Estimated by a model fitted to DFT

NbRh3(100) [Pm-3m]/Al(100) [Fm-3m] stack by estimated r2SCAN+rVV10 => interfacial work of separation 5.99 J/m^2
NbRh3(111) [Pm-3m]/Pd3Sn(111) [Pm-3m] stack by estimated r2SCAN+rVV10 => interfacial work of separation 4.22 J/m^2
ZrB12(111) [Fm-3m]/PrHg(111) [Pm-3m] stack by estimated r2SCAN+rVV10 => interfacial work of separation 3.45 J/m^2
TiIr3(100) [Pm-3m]/LuNiSb(100) [F-43m] stack by estimated r2SCAN+rVV10 (remark: this method failed a lab check: work of separation) => interfacial work of separation 3.82 J/m^2
film of Hf(0001) on Si-terminated Ti3SiC2(0001) by estimated r2SCAN+rVV10 (remark: this method has passed no lab check, and failed one on pairs that react) => interfacial work of separation 4.42 J/m^2
MoS2(0001) [R3m]/LaFeO3(100) [Pnma] stack by estimated r2SCAN+rVV10 => interfacial work of separation 0.42 J/m^2
P63/mmc Re(0001) on I4/mmm Ca4Sb2O(001) by estimated r2SCAN+rVV10 (remark: this method failed a lab check: work of separation) => interfacial work of separation 1.7 J/m^2
Pt3Te4(0001) [R-3m]/IrSi(011) [Pnma] stack by estimated r2SCAN+rVV10 => interfacial work of separation 1.13 J/m^2
Ta5B6(010) [Cmmm]/HfGeO4(112) [I41/a] stack by estimated r2SCAN+rVV10 (remark: this method failed a lab check: work of separation) => interfacial work of separation 2.26 J/m^2
BiVO4(11-1) [C2/c]/Ca2V2O7(001) [P-1] stack by estimated r2SCAN+rVV10 => interfacial work of separation 0.64 J/m^2
Co3O4(110) [Fd-3m]/Pb2O3(100) [P21/c] stack by estimated r2SCAN+rVV10 => interfacial work of separation 1.34 J/m^2
LaTaO4(001) [P21/c]/La2Zr2O7(110) [Fd-3m] stack by estimated r2SCAN+rVV10 => interfacial work of separation 1.37 J/m^2
ZrNi3(10-10) [P63/mmc]/Bi3Se4(0001) [R-3m] stack by estimated r2SCAN+rVV10 => interfacial work of separation 2.45 J/m^2
I4/mmm MoSi2(001) on P42/n Nb3Si(100) by estimated r2SCAN+rVV10 => interfacial work of separation 3.9 J/m^2
RbMnF3(100) [Pm-3m]/TiS2(0001) [P-3m1] stack by estimated r2SCAN+rVV10 => interfacial work of separation 0.37 J/m^2
Nb5Se4(110) [I4/m]/CaMg2N2(10-11) [P-3m1] stack by estimated r2SCAN+rVV10 (remark: this method failed a lab check: work of separation) => interfacial work of separation 1.32 J/m^2
La(0001) [P63/mmc]/MoO2(101) [P42/mnm] stack by estimated r2SCAN+rVV10 => interfacial work of separation 3.12 J/m^2
ZrGeTe4(010) [Cmc21]/SnS(100) [Pnma] stack by estimated r2SCAN+rVV10 => interfacial work of separation 0.22 J/m^2
P63/mmc Er(0001) on C2/m TaSb2(001) by estimated r2SCAN+rVV10 => interfacial work of separation 3.25 J/m^2
Ti2N(110) [P42/mnm]/Nb(110) [Im-3m] stack by estimated r2SCAN+rVV10 => interfacial work of separation 3.8 J/m^2
film of Ta(110) on MoSi2(110) by estimated r2SCAN+rVV10 (remark: this method has passed no lab check, and failed one on pairs that react) => interfacial work of separation 4.73 J/m^2
Sc2C(0001) [P-3m1]/CuAl2(110) [I4/mcm] stack by estimated r2SCAN+rVV10 => interfacial work of separation 2.78 J/m^2
film of La(001) on rock salt-type TaN(110) by estimated r2SCAN+rVV10 (remark: this method has passed no lab check, and failed one on pairs that react) => interfacial work of separation 3.18 J/m^2
Ta2AlC(0001) [P63/mmc]/W(100) [Im-3m] stack by estimated r2SCAN+rVV10 => interfacial work of separation 5.71 J/m^2
YMg(110) [Pm-3m]/Ta2GaC(0001) [P63/mmc] stack by estimated r2SCAN+rVV10 => interfacial work of separation 3.31 J/m^2
LuS(100) [Fm-3m]/SnSe(010) [Cmcm] stack by estimated r2SCAN+rVV10 (remark: this method failed a lab check: work of separation) => interfacial work of separation 0.84 J/m^2
Ni2In3(0001) [P-3m1]/MoP(0001) [P-6m2] stack by estimated r2SCAN+rVV10 => interfacial work of separation 3.26 J/m^2
Mo3Ge(111) [Pm-3n]/PtGe(011) [Pnma] stack by estimated r2SCAN+rVV10 => interfacial work of separation 3.58 J/m^2
LaZn(100) [Pm-3m]/ScGe(111) [Cmcm] stack by estimated r2SCAN+rVV10 => interfacial work of separation 2 J/m^2
Nd(0001) [P63/mmc]/Tm(0001) [P63/mmc] stack by estimated r2SCAN+rVV10 => interfacial work of separation 2.17 J/m^2
Nb5Ge3(110) [I4/mcm]/Ti3Ge(110) [I-4] stack by estimated r2SCAN+rVV10 => interfacial work of separation 4.05 J/m^2
V(100) [Im-3m]/Ga2O3(100) [C2/m] stack by estimated r2SCAN+rVV10 (remark: this method failed a lab check: work of separation) => interfacial work of separation 2.67 J/m^2